compound	symmetry	functional	remark	highest zone-center phonon frequency [cm-1]
Ca7HgNb16O32	Cm, #8	ML-r²SCAN+rVV10	without LO-TO splitting	719
Zr3Pt3As4	I-43d, #220	ML-DFT (r2SCAN)	without LO-TO splitting	243
BiInTe2	R3m, #160	ML-DFT (r2SCAN)	without LO-TO splitting	128
lithium rhenate(VII)	F-43m, #216	ML-PBE0	without LO-TO splitting	1052
NiMnTeSe	R3m, #160	ML-r²SCAN+rVV10	without LO-TO splitting	246
Na5Si3Ag5Sn2F30	Pca2_1, #29	ML-DFT (r2SCAN)	without LO-TO splitting	808
phenacite-type lithium orthomolybdate	-	ML-r²SCAN0	without LO-TO splitting	977
SrCrPbBrO4	P-1, #2	ML-r²SCAN+U	without LO-TO splitting	693